# Estimates from a network trained on simulations for possibly hypothetical materials

When β-Ga1.25Al0.75O3/β-Al0.75In0.5Ga0.75O3, pseudomorphic on β-Al0.75In0.5Ga0.75O3(010) is calculated with an ML model of a dielectric-dependent hybrid+SOC (remark: this method failed a lab check), the electron barrier from the first layer into the second is -0.68 eV.
We ran an ML model of a dielectric-dependent hybrid+SOC on KTaO3/NaSbO3, pseudomorphic on LaAlO3(001) (remark: this method failed a lab check) and found that its electron barrier from the first layer into the second is -0.60 eV.